Surrogate-model predictions

Within ML-estimated HSE06, Li on B's site next to Lu on B's site in cubic BN (remark: shallow levels aren't counted) is found to have a E_C − ε(-1/-2) of 3.31 eV. Within surrogate HSE06, a vacancy of C next to interstitial Cu in 3C-SiC (F-43m) is found to have a binding energy of the complex formed via v_C(+2) + Cu_i(+1) → v_C–Cu_i(+3) of 0.2 eV. A nearest-neighbor pair of a N interstitial and substitutional S on the O sublattice in beta-Ga2O3 (C2/m) was studied in estimated HSE06, where its binding energy (positive if they attract) (S_O(+2) + N_i(+1) → S_O–N_i(+3)) equals 0.53 eV. Within surrogate HSE06, diffusing Ga interstitials [+1] in tetragonal SrTiO3 is found to have a migration barrier of 0.78 eV. Within estimated HSE06, Lu on the Al site paired with substitutional Si on the Al sublattice in theta-Al2O3 is found to have a binding energy (positive if they attract) (Lu_Al(0) + Si_Al(-1) → Lu_Al–Si_Al(-1)) of 0.71 eV. Within estimated HSE06, the S interstitial in the 0 charge state in litharge-type SnO is found to have a migration enthalpy of 0.89 eV. Within ML-predicted HSE06, the N_O-F_i complex in C-type Y2O3 is found to have a charge-conserving binding energy for N_O(+4) + F_i(-1) → N_O–F_i(+3) of 2.41 eV. Within estimated HSE06, vacancy-assisted Ag on B sites (with V_B) in the +1 charge state in BAs (F-43m) (zinc-blende) is found to have a hopping barrier for long-range diffusion of 3.36 eV. One Li atom in place of a host Al atom next to Si at a site normally held by Al in zinc-blende AlAs (F-43m) was studied in ML-HSE06, where its binding energy (positive if they attract) (Fermi level at the conduction band's bottom) equals 0.76 eV. Within estimated HSE06, an extra Co atom between lattice sites adjacent to W on the Ga sublattice in GaSb-I is found to have a charge-conserving binding energy for W_Ga(0) + Co_i(+1) → W_Ga–Co_i(+1) of 0.24 eV. Within ML-predicted HSE06, substitutional Ca on the Hf site as a nearest neighbour of one Ca atom in place of a host Hf atom in monoclinic HfO2 (remark: shallow levels aren't counted) is found to have a position of the -1/-2 level above the VBM of 1.1 eV. The 1NN complex of the B-on-Si substitution with the Si_i defect in α-quartz SiO2 was studied in estimated HSE06 (remark: shallow levels aren't counted), where its (+1/-1) level measured from the valence band maximum equals 5.99 eV.